Estimates, from a fitted model

# ML-estimated energy gap [electron volts]; ML-estimated linear thermal expansion coefficient [×10⁻⁶ K⁻¹]
C2H8AsO4Cs4F (space group Cc): 3.95 28.6
Cd0.91Hg0.09Se: 1.37 3.6
Tl3Cd2Sb3Te8: 0.56 18.8
Hg2BrO: 2.19 26.4
Rh0.6365Ga0.0335O2: 0.94 12.3
K2NbAgHgS5: 2.23 21.2
Ca3Al2Si6S18: 3.84 11.1
Zn0.9Mg0.1GeP2: 1.99 6.1
Ba2P1.88Bi0.12Se5: 1.96 16.7
hexagonal MgSe0.2Te0.8 (space group P6_3mc, no. 186): 3.37 4.9
monoclinic K0.4Cs3.6CaGe4HO0.5 (space group P2_1/c, no. 14): 1.32 29.0
AlInO3: 4.30 6.6
K3CrC6N5.7As0.3: 3.51 26.8
B2GeO3F2: 5.73 12.6
Ga1.96La0.04BeSe4: 2.90 9.2
Li0.8Ru0.2B3: 1.87 8.7